Machine-learning estimates, not calculations

estimated r2SCAN+rVV10 gives a Mo3Ga(110)/Ir(110) junction a work of separation of 6.65 J/m². estimated r2SCAN+rVV10 predicts that a Hf2N2S(01-11)/SnO(001) junction has a work of separation of 0.27 J/m². estimated r2SCAN+rVV10 predicts that a PtP2(100)/KTaO3(100) junction has a work of separation of 0.49 J/m². estimated r2SCAN+rVV10 gives an YMg(110)/CrSi2(10-10) junction (remark: this method failed a lab check: work of separation) a work of separation of 2.98 J/m². estimated r2SCAN+rVV10 gives a Be(0001)/K2PdCl4(100) junction (remark: this method failed a lab check: work of separation) a work of separation of 0.18 J/m². estimated r2SCAN+rVV10 gives a ScPt3(100)/cubic SrZrO3(110) junction (remark: this method failed a lab check: work of separation) a work of separation of 1.87 J/m². estimated r2SCAN+rVV10 gives a Tc(10-10)/Hf3AlN(021) junction a work of separation of 4.74 J/m². estimated r2SCAN+rVV10 gives a Cr3Si(110)/RbCl(100) junction (remark: this method failed a lab check: work of separation) a work of separation of 0.58 J/m². estimated r2SCAN+rVV10 predicts that a CoSn2(101)/FeP2(010) junction (remark: this method failed a lab check: work of separation) has a work of separation of 2 J/m². estimated r2SCAN+rVV10 predicts that a Cu2O(110)/MnO2(100) junction has a work of separation of 1.45 J/m². estimated r2SCAN+rVV10 predicts that an Y2BiO2(001)/TlBr(100) junction (remark: this method failed a lab check: work of separation) has a work of separation of 0.82 J/m². estimated r2SCAN+rVV10 predicts that a LaMg(100)/V6Si5(010) junction has a work of separation of 2.74 J/m².